Estimates only: a machine-learned model predicted what each named method would give, and no value below is a calculation or measurement. Some random noise has been added.

Next is substitutional Te placed at the ScB$_2$-on-Si(100) interface (remark: an idealized interface), where surrogate DFT (r2SCAN) puts the dopant segregation energy (best interface site relative to the semiconductor interior, negative if the interface is preferred) at -2.02 eV.
Within surrogate DFT (r2SCAN), the bulk-to-interface transfer energy (dopant energy at the best interface site minus that in the semiconductor) for one Na atom in an interstitial position at an interface site in the FeGe (FeSi type)/Ge(110) stack (remark: an idealized interface) comes to -1.7 eV.
Based on surrogate hybrid DFT (HSE06), the binding energy (isolated defects minus complex) for neutral pair from neutral constituents for interstitial B next to interstitial Hf in 4H-SiC (P63mc) is estimated at 1.9 eV.
With the surrogate hybrid DFT (HSE06) functional, the association energy (energy released on pairing) for neutral pair from neutral constituents for yttrium on the silicon site paired with vanadium on the germanium site in zinc-blende SiGe (ordered alloy structure) works out to 3.0 eV.
Method: surrogate hybrid DFT (HSE06); property: complex binding energy (positive means attraction) for neutral pair from neutral constituents; structure: an Al–Bi defect pair (Al_i–Bi_O) in ceria (ceric oxide); value: 2.16 eV.
The surrogate hybrid DFT (HSE06) prediction for the binding energy (positive if they attract) (between neutral defects) of the $\mathrm{Zn_{Mg}}$–$\mathrm{B_{Mg}}$ complex in magnesia (Fm$\bar{3}$m, #225) is about 1.23 eV.
Surrogate hybrid DFT (HSE06) puts the binding energy of the complex (neutral defects, positive means attraction) for Ru on Ge's site next to interstitial S in zinc-blende SiGe (F-43m, an ordered alloy) at about 1.02 eV.
The table lists the surrogate DFT (r2SCAN) interfacial segregation energy (energy at the preferred interface site, taking the semiconductor interior as zero) for the Sb_Si substitutional defect at the Si(100) face beneath a layer of Gd (remark: an idealized interface) as about -0.9 eV.
The segregation energy per atom (most stable interface position minus a position inside the semiconductor) that surrogate DFT (r2SCAN) assigns to one Sn atom in place of a host Si atom at the interface of ZrGe (FeB type) on Si(100) (remark: an idealized interface) is -0.5 eV.
Within the surrogate hybrid DFT (HSE06) approximation, the binding energy (positive if they attract) (between neutral defects) for Cl on O's site next to interstitial Mn in rutile GeO2 (P42/mnm) takes the value about -0.5 eV.
Based on surrogate DFT (r2SCAN), the solute segregation energy (energy with the dopant at its preferred interface site less that with it in the semiconductor) for B at an interstitial site at the interface that Si(111) forms with Cu (remark: an idealized interface) is estimated at about -2.33 eV.
